Note: every value here is a machine-learned estimate of the named method's result; none was calculated or measured. Some random noise has been added.

For a system consisting of the Au interstitial trapped by a vacancy decorated with two Sn on adjacent substitutional sites in Ge, the ML-estimated HSE06 trap binding energy (last interstitial only, all species neutral, positive if trapped) is 3.92 eV.
The ML-estimated r2SCAN prediction for the interfacial dopant segregation energy of the Sn-on-Si substitution in the interfacial region of CuS2/Si(110) (remark: an idealized interface) is -0.4 eV.
Next is Co occupying one Be site paired with Se on the O sublattice at nearest-neighbour distance in BeO (P63mc), where ML-estimated HSE06 puts the defect binding energy (pair and separate parts all uncharged, positive means bound) at 1.8 eV.
Next is a defect pair in bulk 2H-WSe2 with Li on the W sublattice next to an extra vanadium atom between lattice sites (remark: all defects neutral), where ML-estimated HSE06 puts the pairwise binding energy at about 5.4 eV.
Property: film-substrate work of separation (including relaxation, with the impurity remaining on the surface where it is more stable); system: Ca(111) on TiN(110) (rock salt structure) with a sheet density of 5.9e14 H atoms per cm² between them (remark: not checked against measurements); ML-estimated r2SCAN value: 2.7 J/m².
